Task: estimate the ML-r2SCAN+rVV10 with HSE06 band edges result for Pm-3m ScRh3(110) on Fdd2 Ag2O3(010) (remark: this method failed a lab check).
Answer: φBn 0.20 eV

Q: What does ML-r2SCAN give for Be4Zn3B12 (space group Pm-3n)?
A: The formation energy is 0.23 eV per atom.

Task: estimate the ML model of the study of a defect (r2SCAN, against HSE06's band edges) result for Al on Si's site in SiC (space group F-43m) (remark: further charges may be stable).
Answer: defect formation energy at mid-gap under the most favorable growth conditions 1.11 eV

Q: What does ML-r2SCAN+rVV10 give for the ZnI₂ homobilayer (remark: this method failed a lab check)?
A: The W_sep is 0.189 J m-2.